Surrogate-model predictions

{"compound": "Ag3Sn (001) [Pmmn] deposited on HfB2 (10-11) [P6/mmm]", "method": "ML-predicted r²SCAN+rVV10", "W_sep [J m⁻²]": 2.08}
{"compound": "Pt (111) [Fm-3m] deposited on Rb2PtS2 (001) [Immm]", "method": "ML-predicted r²SCAN+rVV10", "remark": "this method failed a lab check: work of separation", "W_sep [J m⁻²]": 0.74}
{"compound": "Ru2Si (001) [Pnma] deposited on CuAu (110) [P4/mmm]", "method": "ML-predicted r²SCAN+rVV10", "W_sep [J m⁻²]": 3.05}
{"compound": "Mo3Si (111) [Pm-3n] deposited on Mo2C (101) [Pbcn]", "method": "ML-predicted r²SCAN+rVV10", "W_sep [J m⁻²]": 5.08}
{"compound": "CsO (010) [Immm] deposited on KInTe2 (100) [I4/mcm]", "method": "ML-predicted r²SCAN+rVV10", "W_sep [J m⁻²]": 0.34}
{"compound": "CuGaO2 (01-12) [R-3m] deposited on BaS (100) [Fm-3m]", "method": "ML-predicted r²SCAN+rVV10", "W_sep [J m⁻²]": 0.68}
{"compound": "Cr3C2 (101) [Pnma] deposited on IrSi (010) [Pnma]", "method": "ML-predicted r²SCAN+rVV10", "W_sep [J m⁻²]": 4.02}
{"compound": "HfS2 (0001) [P-3m1] deposited on RuAs2 (010) [Pnnm]", "method": "ML-predicted r²SCAN+rVV10", "W_sep [J m⁻²]": 0.36}
{"compound": "P6/mmm BaAg5(11-21) on Fd-3m ZrW2(110)", "method": "ML-predicted r²SCAN+rVV10", "W_sep [J m⁻²]": 2.66}
{"compound": "Co2AlSi2 (11-20) [P-3m1] deposited on Ba2OTe (001) [P4/nmm]", "method": "ML-predicted r²SCAN+rVV10", "remark": "this method failed a lab check: work of separation", "W_sep [J m⁻²]": 0.61}
{"compound": "F-43m ZnTe(100) on Ia-3 Mg3P2(100)", "method": "ML-predicted r²SCAN+rVV10", "W_sep [J m⁻²]": 1.04}
{"compound": "Ta2C (0001) [P-3m1] deposited on SrMoO4 (101) [I41/a]", "method": "ML-predicted r²SCAN+rVV10", "remark": "this method failed a lab check: work of separation", "W_sep [J m⁻²]": 1.04}
{"compound": "Fm-3m NiSi2(110) on P63/mmc NiAs(10-11)", "method": "ML-predicted r²SCAN+rVV10", "W_sep [J m⁻²]": 2.3}
{"compound": "CrB4 (101) [Pnnm] deposited on Cu2CdSnS4 (001) [I-42m]", "method": "ML-predicted r²SCAN+rVV10", "remark": "this method failed a lab check: work of separation", "W_sep [J m⁻²]": 1.18}
{"compound": "MgAu (110) [Pm-3m] deposited on Pt (111) [Fm-3m]", "method": "ML-predicted r²SCAN+rVV10", "W_sep [J m⁻²]": 3.24}
{"compound": "BiI3 (01-12) [R-3] deposited on BaWO4 (112) [I41/a]", "method": "ML-predicted r²SCAN+rVV10", "W_sep [J m⁻²]": 0.48}